Estimates, from a fitted model

Columns: ML-estimated band gap [eV]; ML-estimated incompressibility [GPa]
SrAl$_2$GeTe$_6$, 1.01 26.1
Ca$_3$SbAs, 1.29 41.8
RbHgSb, 0.29 22.6
Na$_{0.9}$Li$_{0.1}$MgH$_3$, 4.82 37.2
Zn0.9Cd0.1Se, 2.52 63
Cs$_{0.4}$Rb$_{0.6}$Cl (Pm$\bar{3}$m), 8.19 17.6
Fe$_4$GeS$_8$, 0.74 62
KCa$_2$Ta$_{2.4}$V$_{0.6}$O$_{10}$ (P2$_1$/m), 3.41 90
Rb$_6$Os$_2$PbI$_3$Br$_{15}$, 1.44 12.3
Lu$_6$N$_8$O$_{49}$, 4.00 22.3
Li5P(S2Cl)2, 3.83 28.3
Al$_{0.8}$Ga$_{0.2}$Sb, 1.42 57
CaMn$_{1.98}$Cd$_{0.02}$As$_2$, 1.14 51
PdSn$_{2.88}$Si$_{0.12}$Se$_8$ (R$\bar{3}$m), 0.96 36.9
K$_5$SnP$_3$, 1.21 21.8
V$_2$Ga$_{0.3}$Sr$_2$Se$_3$O$_{14.7}$, 2.64 52